- Mg3Al2 (Cmme): ML-DFT-r2SCAN intraband plasma frequency 7.37 eV
- Y12As7Pt12Rh14 (P2/m): ML-DFT-r2SCAN intraband plasma frequency 2.60 eV
- Sn4Sb9As12Ir6Au5 (C2/m): ML-r2SCAN+rVV10 intraband plasma frequency 1.70 eV
- TiPtCu (Cmcm): ML-DFT-r2SCAN intraband plasma frequency 4.13 eV